# ML estimates for possibly hypothetical materials (not calculations)

Ge(110) on a CaS(100) substrate / ML-r2SCAN+rVV10 (remark: this method failed a lab check) / W_sep 0.42 J/m2
ZrCoBi(100) on a PtS(101) substrate / ML-r2SCAN+rVV10 (remark: this method failed a lab check) / W_sep 2.24 J/m2
Pnnm CrB4(001) on P63/mmc PtSn(10-10) / ML-r2SCAN+rVV10 (remark: this method failed a lab check) / W_sep 2.26 J/m2
hexagonal Co(10-10) on a BaSnF6(11-20) substrate, lattice match 2 / ML-r2SCAN+rVV10 (remark: this method failed a lab check) / W_sep 0.58 J/m2
CdZnTe2(001) [zincblende (100)] on a Li2O(111) substrate / ML-r2SCAN+rVV10 (remark: this method failed a lab check) / W_sep 0.51 J/m2
GdGaO3(110) on a LiRhO2(0001) substrate / ML-r2SCAN+rVV10 (remark: this method failed a lab check) / W_sep 1.47 J/m2
cubic TaN(100) on a Mo5Si3(110) substrate / ML-r2SCAN+rVV10 (remark: this method failed a lab check) / W_sep 3.22 J/m2
YCu5(10-10) on an AgInS2(101) substrate / ML-r2SCAN+rVV10 (remark: this method failed a lab check) / W_sep 2.27 J/m2